Surrogate-model predictions

| Crystal | Method | Remark | Work of separation [J/m²] |
|---|---|---|---|
| niobium nitride (100) [Fm-3m]/Pd16S7(110) [I-43m] junction | ML-r²SCAN+rVV10 | - | 2.03 |
| zinc monoantimonide (100) [Pbca]/thorium oxysulfide (001) [P4/nmm] junction | ML-r²SCAN+rVV10 | - | 0.39 |
| Cmcm HfSi2(021) on R-3m CaCN2(01-12) | ML-r²SCAN+rVV10 | this method failed a lab check: work of separation | 0.68 |
| diyttrium carbide (10-14) [R-3m]/barium peroxide (001) [I4/mmm] junction | ML-r²SCAN+rVV10 | this method failed a lab check: work of separation | 4.69 |